Machine-learning estimates, not calculations

formula & symmetry & case & theory & remark & result \\
\hline
wurtzite GaN & - & nearest-neighbor pair of the nitrogen vacancy and indium on the gallium site & estimated HSE06 & shallow levels aren't counted & +1/0 level below the conduction band minimum 0.3 eV \\
alpha-quartz SiO2 & P3221 & interstitial Na next to interstitial Na & ML-estimated HSE06 & - & neutral binding energy 3.46 eV \\
monoclinic HfO2 & - & W occupying one Hf site and an extra Li atom between lattice sites side by side & surrogate HSE06 & shallow levels aren't counted & +3/+2 transition level relative to the CBM (downward) 3.06 eV \\
α-Al2O3 & - & complex of a vacancy left by a missing O atom and one S atom in place of a host O atom at nearest-neighbour separation & estimated HSE06 & shallow levels aren't counted & +4/+2 charge-state transition energy above the VBM 0.9 eV \\
sinoite (Si2N2O) & - & substitutional Te on the N site and the H interstitial on neighbouring sites & ML-estimated HSE06 & - & fixed-charge binding energy (q = 0) 1.8 eV \\
4H-SiC & - & 1NN complex of Zn substituting for Si with P at a site normally held by C & ML-estimated HSE06 & - & binding energy when E_F lies at the conduction band's bottom 1.32 eV \\
rock-salt MgO & - & nearest-neighbor pair of a Na atom occupying a Mg site and La in place of one Mg atom & ML-HSE06 & shallow levels aren't counted & ε(+1/0) − E_V 0.02 eV \\
cuprite Cu2O & - & Nb on Cu's site next to interstitial H & surrogate HSE06 & - & binding energy at E_F = mid-gap 1.14 eV \\
HfZrO4 & Pc & O_Hf-H_i pair, an ordered alloy & ML-estimated HSE06 & shallow levels aren't counted & +3/+1 charge-state transition energy above the VBM 1.1 eV \\
diamond & - & substitutional N on the C site in the first coordination shell of a single Se atom replacing C & ML-estimated HSE06 & shallow levels aren't counted & transition level below conduction band (+2/+1) 4.62 eV \\
monoclinic ZrO2 & P21/c & one Na atom in an interstitial position and an extra Cr atom between lattice sites on neighbouring sites & ML-estimated HSE06 & - & stabilization energy of the pair in Cr_i(0) + Na_i(+1) → Cr_i–Na_i(+1) 0.23 eV \\
rutile GeO2 & - & As on the Ge site next to C at an O site & ML-predicted HSE06 & shallow levels aren't counted & transition level above valence band (+1/0) 1.76 eV \\